These calculated values have been blurred a little, so none is exact

With approximate DFT-HSE06, we obtain for an Al atom occupying a Si lattice site next to a N vacancy defect in disilicon dinitride oxide (Si2N2O) in Cmc2_1, #36 (remark: Al_Si–v_N(+2) can rearrange into a lower defect; Al_Si–v_N can rearrange into a lower defect; v_N(+3) can rearrange into a lower defect; v_N can rearrange into a lower defect) an Eb (positive if bound) for Al_Si′ + v_N^{•••} → (Al_Si–v_N)^{••} of 2.98 eV.